Machine-learning estimates, not calculations

## rhombohedral Bi2Te3(0001)/hexagonal Al5C3N(0001) interface
ML-r²SCAN+rVV10 results
work of separation: 0.37 J/m²

## tetragonal Ta3B2(111)/tetragonal Sn(110) interface
ML-r²SCAN+rVV10 results
work of separation: 2.71 J/m²